Calculated results with some random noise added

monoclinic HfO2, complex of substitutional La on the Hf sublattice and Nb in place of one Hf atom by approximate HSE06 → fixed-charge binding energy for La_Hf(-1) + Nb_Hf(0) → La_Hf–Nb_Hf(-1) 0.35 eV